{"formula": "cubic Ca12Ga9Sb16Au3", "sg": "I-43d", "xc": "ML-r²SCAN", "remark": "without LO-TO splitting", "top optical phonon [cm-1]": 223}
{"formula": "strontium vanadate fluorapatite (Sr5V3O12F)", "xc": "ML-r²SCAN", "remark": "without LO-TO splitting", "top optical phonon [cm-1]": 912}
{"formula": "triclinic SbTeSe4", "sg": "P-1", "xc": "ML-r²SCAN+rVV10", "remark": "without LO-TO splitting", "top optical phonon [cm-1]": 243}
{"formula": "triclinic Ag2CdZn3Ga2Te8", "sg": "P1", "xc": "ML-r²SCANh", "remark": "without LO-TO splitting", "top optical phonon [cm-1]": 208}
{"formula": "monoclinic K2GaAlSe4", "sg": "C2/c", "xc": "ML-r²SCAN", "remark": "without LO-TO splitting", "top optical phonon [cm-1]": 401}
{"formula": "monoclinic Nd2As(PO4)3", "sg": "C2/c", "xc": "ML-r²SCAN+U", "remark": "without LO-TO splitting", "top optical phonon [cm-1]": 1222}
{"formula": "monoclinic Mg2Ti(CN2)N2", "sg": "Pm", "xc": "ML-r²SCAN", "remark": "without LO-TO splitting", "top optical phonon [cm-1]": 2050}
{"formula": "orthorhombic TiReB", "sg": "Cmcm", "xc": "ML-r²SCAN", "remark": "without LO-TO splitting", "top optical phonon [cm-1]": 702}
{"formula": "tetragonal BaSrBr4", "sg": "P4/mmm", "xc": "ML-r²SCAN", "remark": "without LO-TO splitting", "top optical phonon [cm-1]": 142}
{"formula": "trigonal ZrCd2Sb2", "sg": "P-3m1", "xc": "ML-r²SCAN", "remark": "without LO-TO splitting", "top optical phonon [cm-1]": 175}
{"formula": "monoclinic Ca3AcTaSiO9", "sg": "Pc", "xc": "ML-r²SCANh", "remark": "without LO-TO splitting", "top optical phonon [cm-1]": 933}
{"formula": "cubic NiGaF6", "sg": "Fm-3m", "xc": "ML-r²SCAN", "remark": "without LO-TO splitting", "top optical phonon [cm-1]": 645}
{"formula": "monoclinic ScZnAsPO7", "sg": "P2_1/c", "xc": "ML-HSE06", "remark": "without LO-TO splitting", "top optical phonon [cm-1]": 1140}
{"formula": "monoclinic Ca2CoTiO6", "sg": "P2_1/c", "xc": "ML-r²SCAN+U", "remark": "without LO-TO splitting", "top optical phonon [cm-1]": 771}
{"formula": "tetragonal NaTlSnS4", "sg": "I4_1/amd", "xc": "ML-r²SCAN+rVV10", "remark": "without LO-TO splitting", "top optical phonon [cm-1]": 372}
{"formula": "CoAlSe2", "sg": "I212121", "xc": "ML-r²SCAN", "remark": "without LO-TO splitting", "top optical phonon [cm-1]": 381}
{"formula": "BaYV2O5", "sg": "P1", "xc": "ML-r²SCAN+U", "remark": "without LO-TO splitting", "top optical phonon [cm-1]": 634}
{"formula": "tetragonal MgLaAsSe", "sg": "I4", "xc": "ML-r²SCAN+rVV10", "remark": "without LO-TO splitting", "top optical phonon [cm-1]": 264}
{"formula": "NiHfO3", "sg": "Pm-3m", "xc": "ML-HSE06", "remark": "without LO-TO splitting", "top optical phonon [cm-1]": 624}
{"formula": "tetragonal Co2FeF6", "sg": "P4_2/mnm", "xc": "ML-r²SCAN+U", "remark": "without LO-TO splitting", "top optical phonon [cm-1]": 519}
{"formula": "monoclinic Sr4Ba2GeSi3O14", "sg": "Cm", "xc": "ML-r²SCAN", "remark": "without LO-TO splitting", "top optical phonon [cm-1]": 996}
{"formula": "tetragonal Ac4Al6O15", "sg": "P4/nmm", "xc": "ML-r²SCANh", "remark": "without LO-TO splitting", "top optical phonon [cm-1]": 874}
{"formula": "triclinic La8Sc3AlCrFe3O24", "sg": "P-1", "xc": "ML-r²SCAN", "remark": "without LO-TO splitting", "top optical phonon [cm-1]": 713}
{"formula": "rhombohedral CsRb7O3", "sg": "R-3m", "xc": "ML-r²SCAN", "remark": "without LO-TO splitting", "top optical phonon [cm-1]": 332}